Estimates for ideal, clean interfaces

formula	theory	remark	work of separation [J/m2]
film of Ce (111) on TaC (001)	ML-predicted r²SCAN+rVV10	this method has passed no lab check, and failed one on pairs that react	2.76
CaNb2O6 (100) (Pbcn)/KH (110) (Fm-3m) interface	ML-predicted r²SCAN+rVV10	-	1.16
Cu (100) (Fm-3m)/TaB2 (0001) (P6/mmm) interface	ML-predicted r²SCAN+rVV10	-	4.1
film of Os (0001) on ZrN (001)	ML-predicted r²SCAN+rVV10	this method has passed no lab check, and failed one on pairs that react	3.22
PdCoO2 (01-15) (R-3m)/CuAu (001) (P4/mmm) interface	ML-predicted r²SCAN+rVV10	-	3.02
Si2N2O (100) (Cmc21)/SnSe (100) (Pnma) interface	ML-predicted r²SCAN+rVV10	-	1.6
Lu (10-10) (P63/mmc)/CuInO2 (11-20) (R-3m) interface	ML-predicted r²SCAN+rVV10	this method failed a lab check: work of separation	3.62
Pd2B (101) (Pnnm)/FeNi3 (111) (Pm-3m) interface	ML-predicted r²SCAN+rVV10	-	3.69
P63/mcm Nb5N6(10-12) on P6222 NbGe2(10-10)	ML-predicted r²SCAN+rVV10	-	3.03
Nb (100) (Im-3m)/BaTe3 (100) (P-421m) interface	ML-predicted r²SCAN+rVV10	this method failed a lab check: work of separation	3.11
Cu15Si4 (110) (I-43d)/AlF3 (10-14) (R-3c) interface	ML-predicted r²SCAN+rVV10	this method failed a lab check: work of separation	0.52
TaS2 (0001) (P63/mmc)/TiO2 (101) (I41/amd) interface	ML-predicted r²SCAN+rVV10	this method failed a lab check: work of separation	0.29
Hf3Si2 (111) (P4/mbm)/MgSiN2 (120) (Pna21) interface	ML-predicted r²SCAN+rVV10	this method failed a lab check: work of separation	2.34
BaAg5 (10-10) (P6/mmm)/BaAgP (10-10) (P63/mmc) interface	ML-predicted r²SCAN+rVV10	this method failed a lab check: work of separation	0.93
I41/amd Sn(101) on Fm-3m CoSi2(110)	ML-predicted r²SCAN+rVV10	-	1.86
GaP (100) (F-43m)/K2SiF6 (110) (Fm-3m) interface	ML-predicted r²SCAN+rVV10	-	0.27
LaTe (100) (Fm-3m)/Yb (100) (Fm-3m) interface	ML-predicted r²SCAN+rVV10	-	1.1
YGa2 (0001) (P6/mmm)/Fe (110) (Im-3m) interface	ML-predicted r²SCAN+rVV10	-	3.32
film of AgMg (110) on B-terminated TiB2 (0001)	ML-predicted r²SCAN+rVV10	this method has passed no lab check, and failed one on pairs that react	3.14
Zr2Ni (110) (I4/mcm)/MoSi2 (110) (I4/mmm) interface	ML-predicted r²SCAN+rVV10	-	3.83
Cs2TeCl6 (110) (Fm-3m)/AlSb (110) (F-43m) interface	ML-predicted r²SCAN+rVV10	-	0.74
LaScO3 (001) (Pnma)/SrHfO3 (001) (Pnma) interface	ML-predicted r²SCAN+rVV10	-	3.42
C2/m NbAs2(001) on Fm-3m HfC(100)	ML-predicted r²SCAN+rVV10	-	2.42
HfB12 (110) (Fm-3m)/TlCl (110) (Pm-3m) interface	ML-predicted r²SCAN+rVV10	this method failed a lab check: work of separation	1.18
Pm-3m NbIr3(111) on P3121 AlPO4(0001)	ML-predicted r²SCAN+rVV10	this method failed a lab check: work of separation	1.96
ScAlO3 (001) (Pnma)/ZrSe3 (001) (P21/m) interface	ML-predicted r²SCAN+rVV10	-	0.43
NbN (10-10) (P-6m2)/YGe3 (010) (Cmcm) interface	ML-predicted r²SCAN+rVV10	-	2.67
Fm-3m Au(110) on Fm-3m Al(100)	ML-predicted r²SCAN+rVV10	-	2.76
IrGe4 (10-10) (P3121)/BiVO4 (11-1) (C2/c) interface	ML-predicted r²SCAN+rVV10	this method failed a lab check: work of separation	0.88
TaB2 (10-12) (P6/mmm)/RbCl (110) (Fm-3m) interface	ML-predicted r²SCAN+rVV10	this method failed a lab check: work of separation	0.96
MoO2 (100) (P42/mnm)/BaNiO3 (10-10) (P63/mmc) interface	ML-predicted r²SCAN+rVV10	this method failed a lab check: work of separation	0.52
La10Si8O3 (10-10) (P6/mmm)/BaTiF6 (01-12) (R-3m) interface	ML-predicted r²SCAN+rVV10	this method failed a lab check: work of separation	1.05